Task: estimate the ML-r2SCAN+D4 result for monoclinic In6As2Se5S (Pm).
Answer: shear modulus 15 GPa